Approximate values from a learned model for real and hypothetical materials.

K3Ni2O6Sb (space group P6_322)
functional: ML-PBEsol+U
optical dielectric constant: 3.92

Co(0001)–Ti2N(101) interface
functional: ML-r2SCAN+rVV10
remark: this method failed a lab check
work of separation W_sep: 3.40 J m⁻²

ZrNi2Ga deposited on InAlP2(001)
functional: ML-r²SCAN
interface energy E_int: -0.07 J m⁻²

O16Ru4Sr7 (space group R3m), absolute temperature 300 K
functional: ML-r²SCAN
isotope-pure lattice thermal conductivity (LTC): 1.34 W m⁻¹ K⁻¹